Estimates, from a fitted model

Columns: ML-estimated band gap [eV]; ML-estimated Young's modulus [GPa]; ML-estimated volume modulus [GPa]; ML-estimated thermal conductivity [W/(m K)]
Al1 S1 Sb1 Zn1 | 1.52, 77, 63, 5.3
SrAg2GeSe4 | 1.38, 40, 41, 0.51
N1 O1 V1 | 1.30, 160, 120, 9.5
Mg3 S7 Sb2 | 2.09, 51, 37, 1.43
Tb₀.₇₅Eu₀.₂₅O₁.₄H₀.₂ | 2.19, 160, 120, 2.21
I2Ru | 2.06, 35, 25, 3.06
Ba1 Co1 O20 Ta6 Tb2 | 2.90, 210, 180, 1.76
Cs2 O5 Re2 | 1.18, 80, 55, 2.68
Cu₁.₉₆Zn₀.₉₉Ge₀.₂₈Sn₀.₀₇₄Si₀.₆₆₆Se₄ (Pmn2₁, no. 31) | 1.75, 73, 71, 1.64
K6 Na1 S4 (I4/mmm, no. 139) | 2.68, 29, 23, 1.49
Cu0.18HfTe0.04Se1.96 | 0.73, 73, 64, 1.22
Bi2 Na1 S6 Sb1 | 1.13, 42, 34, 0.64
Zn₀.₉₅₄Cu₂.₀₉Cd₀.₁₀₆Ge₀.₉₅Se₄ | 1.37, 73, 66, 2.71
Li₀.₉₉Ag₀.₀₁AlSe₂ | 4.14, 48, 44, 4.03
Ca2GaGeN | 0.70, 100, 65, 2.65
Cu₁.₈₂Ni₀.₁₈O | 2.41, 33, 120, 3.67
SrFe3As2P2O14 | 2.93, 110, 90, 2.10
Cs₁.₉₈K₀.₀₂AgBiBr₆ | 2.14, 23, 24, 0.354
gold monosulfide | 1.10, 36, 35, 4.08
Zr0.5Sn0.5Te2 | 0.36, 42, 27, 1.10
CuIn₄.₉Zn₀.₁S₈ | 1.39, 66, 68, 2.86
BaGa2SiTe6 (P1) | 1.48, 38, 27, 0.64
SrHgSn₀.₈Ge₀.₂S₄ | 2.71, 47, 38, 0.64
Cl0.1Sr1.9SnO4 | 4.46, 160, 130, 2.42